Machine-learning estimates, not calculations

With surrogate r2SCAN+rVV10, we obtain for orthorhombic Cu2SnTe3(010) on rhombohedral B6P(10-11) (remark: this method failed a lab check: work of separation) an ideal work of separation (W_sep) of 1.58 J m-2. Calculations on orthorhombic Sn2S3(101) on tetragonal CuInS2(110) with surrogate r2SCAN+rVV10 yield an ideal work of separation (W_sep) of 0.39 J m-2. With surrogate r2SCAN+rVV10, we obtain for C2/c Cu6Sn5(001) on P-3m1 Sb2Te(0001) an ideal work of separation (W_sep) of 0.82 J m-2. Calculations on hexagonal BN(0001) on cubic GaSb(111)A with surrogate r2SCAN+rVV10 yield an ideal work of separation (W_sep) of 0.29 J m-2. With surrogate r2SCAN+rVV10, we obtain for tetragonal MoO2(001) on orthorhombic Ag2SiO3(001) (remark: this method failed a lab check: work of separation) an ideal work of separation (W_sep) of 1 J m-2. Calculations on cubic RbMnF3(100) on trigonal TiS2(0001) with surrogate r2SCAN+rVV10 yield an ideal work of separation (W_sep) of 0.37 J m-2. Calculations on AlB2-type YSi2(10-10) on cubic GaAs(100) with surrogate r2SCAN+rVV10 (remark: this method failed a lab check: work of separation) yield an ideal work of separation (W_sep) of 2.12 J m-2. With surrogate r2SCAN+rVV10, we obtain for MAX-phase Ti2AlN(0001) on tetragonal Ta2Si(101) an ideal work of separation (W_sep) of 4.19 J m-2.